Properties predicted by machine learning (not first-principles results):

hexagonal VB₂(10-12) on monoclinic Pb₂O₃(100)
functional: ML-r²SCAN+rVV10
minimum interfacial distance: 1.68 Å

BSSiTe₄Zr in No. 125
functional: ML-DFT (r2SCAN)
energy separation between the two lowest conduction bands: 0.22 eV

C₂Cd₂TaZr₃ in No. 156
functional: ML-DFT (r2SCAN)
N(EF) with SOC: 0.457 per eV per atom

cubic ZrW₂(110) on cubic LaMg₂(100)
functional: ML-r²SCAN+rVV10
Φ(ZrW₂) − Φ(LaMg₂): 0.94 eV